formula & space group & case & theory & remark & result \\
\hline
Al alloyed with Sn (T = 850 K) & - & - & ML-DFT-r2SCAN & - & free energy of segregation to grain boundaries -0.65 eV \\
cubic C(111) with a hexagonal NiSb(10-10) overlayer, coincidence cell 2 & - & - & ML-r2SCAN+rVV10 & this method failed a lab check & work of separation 3.15 J/m² \\
RaHfAs$_2$O$_8$ & No. 12 & - & ML-r2SCANh & - & estimated band gap 5.65 eV \\
AlGaAs (Al content 37.5%)/Al$_{0.875}$Ga$_{0.125}$As$_{0.9375}$Sb$_{0.0625}$ heterostructure, (110) orientation, at the in-plane lattice constant of Cd$_{0.625}$Mg$_{0.375}$S & - & - & ML-HSE06 with spin–orbit coupling & this method failed a lab check & electron barrier from the first layer into the second 0.22 eV \\
Bi$_2$Sn$_3$Sc$_{12}$O$_{15}$ & No. 137 & - & ML-DFT-HSE06 & - & estimated band gap 0.29 eV \\
Sn–Ge–Te–Se glass (14 at.% Sn, 27 at.% Ge, 47 at.% Te and 12 at.% Se) & - & - & ML-r2SCAN with HSE06's shift & a learned potential made the glass; this method failed a lab check & estimated Tauc gap 0.43 eV \\
Hf$_7$Mg$_2$O$_{16}$ & No. 148 & $\mathrm{Mg_{i}}$ migration, ion charge: 2, path: the easiest & ML-HSE06 on a learned potential's paths & - & migration barrier 1.58 eV \\
Ra(OH)Np·4H2O & P-1 & - & ML-r2SCAN+rVV10 & - & formation energy -1.50 eV per atom \\